These calculated values have been blurred a little, so none is exact

approximate HSE06 predicts that Te on Si's site next to interstitial C in diamond cubic Si has a complex binding energy, Te_Si(+2) + C_i(0) → Te_Si–C_i(+2) of 0.78 eV. approximate HSE06 predicts that B substituting for Ga as a nearest neighbour of As at a site normally held by N in wurtzite GaN (space group P63mc) (remark: As_N–B_Ga(+4) may not be converged) has a binding energy when E_F lies at the valence band's top of 2.04 eV.